- V2Al3C in #194: ML-r2SCAN+rVV10 ΔE_f -0.35 eV/atom
- La16In6Sn8SN in #10: ML-r2SCAN+rVV10 ΔE_f -0.97 eV/atom
- KCdAlP2 in #10: ML-DFT-r2SCAN ΔE_f -0.60 eV/atom
- Ni6Ge2C in Fm-3m: ML-DFT-PBEsol ΔE_f -0.19 eV/atom
- KTlCdCl6 in P312: ML-r2SCAN+rVV10 ΔE_f -1.41 eV/atom
- FeCo2Si3 in #19: ML-DFT-r2SCAN ΔE_f -0.40 eV/atom
- Hf3TiO8 in #121: ML-DFT-r2SCAN ΔE_f -3.69 eV/atom
- Co2AlN in I41/amd: ML-DFT-r2SCAN ΔE_f -0.24 eV/atom